stack of two VPS3 monolayers by ML-r2SCAN+rVV10 (remark: this method failed a lab check) → work of separation 0.264 J m⁻²
2L P by ML-r2SCAN+rVV10 (remark: this method failed a lab check) → work of separation 0.374 J m⁻²
bilayer LaSe3 by ML-r2SCAN+rVV10 (remark: this method failed a lab check) → work of separation 0.343 J m⁻²
stack of two RhTeCl monolayers by ML-r2SCAN+rVV10 (remark: this method failed a lab check) → work of separation 0.291 J m⁻²
bilayer LuOCl by ML-r2SCAN+rVV10 (remark: this method failed a lab check) → work of separation 0.295 J m⁻²
bilayer AgBiP2S6 by ML-r2SCAN+rVV10 (remark: this method failed a lab check) → work of separation 0.267 J m⁻²
bilayer AuSePd by ML-r2SCAN+rVV10 (remark: this method failed a lab check) → work of separation 0.511 J m⁻²
stack of two MoNCl3 monolayers by ML-r2SCAN+rVV10 (remark: this method failed a lab check) → work of separation 0.161 J m⁻²
stack of two SnSb2Se6 monolayers by ML-r2SCAN+rVV10 (remark: this method failed a lab check) → work of separation 0.288 J m⁻²
bilayer Sr2FeO3Cl by ML-r2SCAN+rVV10 (remark: this method failed a lab check) → work of separation 0.349 J m⁻²
stack of two LiFeH3I monolayers by ML-r2SCAN+rVV10 (remark: this method failed a lab check) → work of separation 0.239 J m⁻²
bilayer FeOCl by ML-r2SCAN+rVV10 (remark: this method failed a lab check) → work of separation 0.222 J m⁻²
stack of two OsOBr2 monolayers by ML-r2SCAN+rVV10 (remark: this method failed a lab check) → work of separation 0.284 J m⁻²
stack of two Pd5MnI2 monolayers by ML-r2SCAN+rVV10 (remark: this method failed a lab check) → work of separation 0.392 J m⁻²
stack of two AgGaTi2Se6 monolayers by ML-r2SCAN+rVV10 (remark: this method failed a lab check) → work of separation 0.317 J m⁻²
stack of two TaITe2 monolayers by ML-r2SCAN+rVV10 (remark: this method failed a lab check) → work of separation 0.294 J m⁻²
stack of two Hf2PSe2 monolayers by ML-r2SCAN+rVV10 (remark: this method failed a lab check) → work of separation 0.340 J m⁻²
stack of two TaOCl2 monolayers by ML-r2SCAN+rVV10 (remark: this method failed a lab check) → work of separation 0.227 J m⁻²
stack of two TiGeTe monolayers by ML-r2SCAN+rVV10 (remark: this method failed a lab check) → work of separation 0.462 J m⁻²
stack of two Lu2CBr2 monolayers by ML-r2SCAN+rVV10 (remark: this method failed a lab check) → work of separation 0.240 J m⁻²
bilayer MnCl2 by ML-r2SCAN+rVV10 (remark: this method failed a lab check) → work of separation 0.188 J m⁻²
stack of two La2TeI2 monolayers by ML-r2SCAN+rVV10 (remark: this method failed a lab check) → work of separation 0.206 J m⁻²
bilayer NbMoS4 by ML-r2SCAN+rVV10 (remark: this method failed a lab check) → work of separation 0.379 J m⁻²
bilayer V2AgS4 by ML-r2SCAN+rVV10 (remark: this method failed a lab check) → work of separation 0.438 J m⁻²